Estimated by a model fitted to DFT

We ran ML-r2SCAN+rVV10 on the monoclinic bismuth diselenide (100)/trigonal SrZn2As2(10-11) interface and found that its interface separation energy is 0.64 J m-2.
We ran ML-r2SCAN+rVV10 on the cubic LaCd(110)/tetragonal dimolybdenum nitride (100) interface and found that its interface separation energy is 2.4 J m-2.
We ran ML-r2SCAN+rVV10 on the hexagonal Nb3Te4(10-10)/cubic ZrCoBi(110) interface (remark: this method failed a lab check: work of separation) and found that its interface separation energy is 1.41 J m-2.
When I41md TaP(001) on Pm-3m TiRe(110) is calculated with ML-r2SCAN+rVV10, the interface separation energy is 5.25 J m-2.
We ran ML-r2SCAN+rVV10 on the tetragonal indium(101)/orthorhombic dysprosium chloride (010) interface (remark: this method failed a lab check: work of separation) and found that its interface separation energy is 0.38 J m-2.
We ran ML-r2SCAN+rVV10 on the hexagonal LaZn5(10-10)/cubic ScRh3(100) interface and found that its interface separation energy is 4.2 J m-2.
We ran ML-r2SCAN+rVV10 on Cmcm ScGe2(001) on Im-3m Fe(110) and found that its interface separation energy is 3.18 J m-2.
When the cubic yttrium oxide (110)/cubic dysprosium oxide (110) interface is calculated with ML-r2SCAN+rVV10, the interface separation energy is 2.93 J m-2.